ML estimates for materials that may not exist (not simulated directly):

Calculations on the (010) surface plane of zirconium germanide (ZrGe3) (space group Cmcm, No. 63) with ML-r2SCAN+rVV10 yield a workfunction of 4.47 eV.
Calculations on the (110) surface of Fe2TiZn (space group Fm-3m) with ML-r2SCAN yield a workfunction of 4.45 eV.
With ML-r2SCAN+rVV10, we obtain for the (0001) surface plane of copper aluminum tin phosphide (CuAl2Sn2P5) (space group P3m1, No. 156) a workfunction of 4.55 eV.
Calculations on the (51-1) surface plane of Pd8CuAu2 intermetallic (space group C2/m, No. 12) with ML-r2SCAN yield a workfunction of 5.24 eV.
With ML-r2SCAN+rVV10, we obtain for the (110) surface plane of vanadium beryllium antimonide (V2BeSb) (space group Fm-3m, No. 225) a workfunction of 4.33 eV.
Calculations on the (0001) surface plane of thallium niobium sulfide (TlNbS2) (space group P-6m2, No. 187) with ML-r2SCAN yield a workfunction of 2.94 eV.
Calculations on the (0001) surface plane of tin arsenide (Sn3As4) (space group R-3m, No. 166) with ML-r2SCAN yield a workfunction of 4.92 eV.
With ML-r2SCAN, we obtain for Zr2GeSi3 (102) (space group Pmma, No. 51) a workfunction of 4.39 eV.